Estimates for ideal, clean interfaces

At the ML-estimated r²SCAN+rVV10 level, NaInSe₂(011̄2) (R3̄m)/RbNdO₂(101̄4) (R3̄m) shows a separation work of 0.54 J/m².